Surrogate-model predictions

formula  symmetry  system  functional  result
monoclinic HfO2  -  lanthanum-copper pair (La_{Hf}–Cu_{Hf})  surrogate HSE06  binding energy of the complex (> 0 is attractive) for Cu_{Hf}^0 + La_{Hf}^0 → (Cu_{Hf}-La_{Hf})^0 1.47 eV
Si  -  oxygen-oxygen pair (O_{i}–O_{Si})  surrogate HSE06  binding energy of the complex (> 0 is attractive) for O_{Si}^0 + O_{i}^0 → (O_{Si}-O_{i})^0 1.31 eV
4H-SiC  P63mc  bismuth-beryllium pair (Bi_{C}–Be_{Si})  ML-HSE06  binding energy of the complex (> 0 is attractive) for neutral pair from neutral constituents 5.23 eV